Crystal; Space group; Functional; Predicted bandgap energy [eV]
MnHg₂Br₆; No. 12; ML-HSE06; 2.85
NaCrV2O7; P2/c; ML-HSE06; 3.14
Bi₆Mn₉Sb₁₈AsSe; No. 1; ML-GW (G0W0@r²SCAN); 0.38
ScPtF5; C2/c; ML-HSE06; 3.15
CaSr₄BaO₆; No. 7; ML-DD-RSH-CAM with spin-orbit coupling; 5.99
Bi₂HPO₃F₂; No. 62; ML-HSE06; 4.18
Na2AsTe2; P212121; ML-HSE06; 1.68
La₂Pb₂O₇; No. 227; ML-HSE06; 2.28